Surrogate-model predictions

- monoclinic HfO2 [P21/c], Al on Hf's site next to Sr on Hf's site: ML-predicted hybrid DFT (HSE06) binding energy Eb (energy cost of separating the pair) for EF = Ev + Eg/2 0.22 eV